Estimates for ideal, clean interfaces

| Crystal | Method | Remark | Work of separation [J m-2] |
|---|---|---|---|
| hexagonal Be (0001)/tetragonal TaP (001) stack | ML-r2SCAN+rVV10 | - | 4.37 |
| cubic LaPb3 (110)/hexagonal V2AlC (0001) stack | ML-r2SCAN+rVV10 | - | 2.8 |
| Fm-3m ScSb(100) on P42/mnm GeO2(100) | ML-r2SCAN+rVV10 | this method failed a lab check: work of separation | 0.45 |
| tetragonal PdHg (101)/bcc Nb (100) stack | ML-r2SCAN+rVV10 | - | 3.17 |
| cubic CoSi (100)/cubic LaTe (100) stack | ML-r2SCAN+rVV10 | - | 2.22 |
| cubic GaP (100)/orthorhombic TiP2S6 (100) stack | ML-r2SCAN+rVV10 | - | 0.31 |
| Cd (0001)/Zr-terminated 211 MAX-structured Zr2SnC (0001) | ML-r2SCAN+rVV10 | this method has passed no lab check, and failed one on pairs that react | 2.65 |
| tetragonal Hf3Si2 (100)/hcp Os (10-11) stack | ML-r2SCAN+rVV10 | - | 5.19 |
| CuAu (101)/spinel-structured ZnGa2O4 (001) | ML-r2SCAN+rVV10 | this method failed a lab check: a work of adhesion's change between two substrates | 0.98 |
| Ti (0001)/Fe2P-structured Pd2Si (10−11) | ML-r2SCAN+rVV10 | this method has passed no lab check, and failed one on pairs that react | 3.99 |
| hexagonal SrAgP (10-10)/rock-salt MgO (100) stack | ML-r2SCAN+rVV10 | - | 0.52 |
| orthorhombic V2B3 (010)/cubic Ag3PO4 (100) stack | ML-r2SCAN+rVV10 | this method failed a lab check: work of separation | 3.18 |
| cubic NiMnSb (110)/trigonal PtSe2 (0001) stack | ML-r2SCAN+rVV10 | - | 0.91 |
| K (110)/Ta-terminated ε-Fe2N-structured Ta2N (0001) | ML-r2SCAN+rVV10 | this method has passed no lab check, and failed one on pairs that react | 1.17 |
| cubic Cu3TaS4 (100)/tetragonal AlInP2 (001) [zincblende (100)] stack | ML-r2SCAN+rVV10 | - | 1.22 |
| cubic SrTl (100)/tetragonal SnO2 (110) stack | ML-r2SCAN+rVV10 | this method failed a lab check: work of separation | 2.5 |
| cubic Ni3Ge (110)/tetragonal Zr9S2 (101) stack | ML-r2SCAN+rVV10 | - | 4.56 |
| cubic MgPd (100)/delafossite PtCoO2 (11-20) stack | ML-r2SCAN+rVV10 | - | 2.86 |
| tetragonal TaO2 (100)/monoclinic Ta2O5 (100) stack | ML-r2SCAN+rVV10 | this method failed a lab check: work of separation | 2.51 |
| Fdd2 Y3Ge5(001) on P4/mmm BaNb7O9(001) | ML-r2SCAN+rVV10 | - | 1.16 |
| fcc Co (100)/c-BN (110) stack | ML-r2SCAN+rVV10 | this method failed a lab check: work of separation | 2.61 |
| marcasite-type CuSe2 (101)/tetragonal PaAs2 (001) stack | ML-r2SCAN+rVV10 | - | 1.07 |
| I-42d CuAlTe2(110) on F-43m CdS(110) | ML-r2SCAN+rVV10 | - | 1.15 |
| R-3m RbSmS2(0001) on P63/mmc Na3As(0001) | ML-r2SCAN+rVV10 | - | 0.6 |
| rhombohedral Sb2Te3 (0001)/rhombohedral Ga2O3 (01-12) stack | ML-r2SCAN+rVV10 | - | 0.4 |
| RuAl (110)/C49-structured HfSi2 (101) | ML-r2SCAN+rVV10 | this method has passed no lab check, and failed one on pairs that react | 3.61 |
| fcc Al (111)/AlB2-type ThNi2 (10-11) stack | ML-r2SCAN+rVV10 | - | 2.94 |
| cubic FeNi3 (100)/orthorhombic SrRuO3 (010) stack | ML-r2SCAN+rVV10 | - | 3.57 |
| α-MoGe2 (001)/orthorhombic RuB2 (110) stack | ML-r2SCAN+rVV10 | - | 3.24 |
| ZrSi2-type HfGe2 (001)/fcc Pd (110) stack | ML-r2SCAN+rVV10 | - | 3.89 |
| Pt3Sn (111)/fluorite-structured NiSi2 (111) | ML-r2SCAN+rVV10 | this method has passed no lab check, and failed one on pairs that react | 3.08 |
| tetragonal FeNi (001)/C40 TaGe2 (0001) stack | ML-r2SCAN+rVV10 | - | 3.9 |